MgCl2 (P4/mnc) | ML-r2SCAN+rVV10 | electron band mass 0.4 m0
La6Ni3RuPt2O18 (C2/c) | ML-r²SCAN | electron band mass 8 m0
tetragonal LiOH(001)/monoclinic Zn2V2O7(021) junction | ML-r2SCAN+rVV10 (remark: this method failed a lab check) | work of separation W_sep 0.3 J m⁻²
cubic Pt(111)/orthorhombic CaZrO3(100) junction | ML-r2SCAN+rVV10 (remark: this method failed a lab check) | work of separation W_sep 1.6 J m⁻²
cubic TiN(100)/cubic SmRh(111) junction | ML-r2SCAN+rVV10 (remark: this method failed a lab check) | work of separation W_sep 2.3 J m⁻²
Al0.8125Ga0.1875As/In0.6875Al0.25Ga0.0625As (substrate: InP(001)) | ML-HSE06+SOC (remark: this method failed a lab check) | conduction band offset Ec(second layer) − Ec(first layer) -0.5 eV
Cu(110)/ML phosphorene junction | ML-r2SCAN+rVV10 with HSE06 band edges (remark: this method failed a lab check) | electron barrier height 0.4 eV
(1 1 2) MgTiN2 surface (#72) | ML-r2SCAN+rVV10 | ionization potential 4.4 eV
Cu23Ag4SnSbAs7S35 (#2) | ML-r2SCANh | estimated energy band gap 0.1 eV
(1 0 0) Cd2SnGeAs4 surface (#82) | ML-r2SCAN+rVV10 | specific surface energy 0.8 J m⁻²
YRuMo (#198) | ML-r²SCAN | estimated energy band gap 0.0 eV
CsSn3As3 (#62) | ML-r2SCAN+rVV10 | estimated energy band gap 0.8 eV